Estimates for ideal, clean interfaces

samarium(0001)/Cu3Au(100) interface | ML-estimated r²SCAN+rVV10 | interface separation energy 3 J/m²
Ba2Nb5O9(001)/Cu3Al(021) interface | ML-estimated r²SCAN+rVV10 | interface separation energy 1.4 J/m²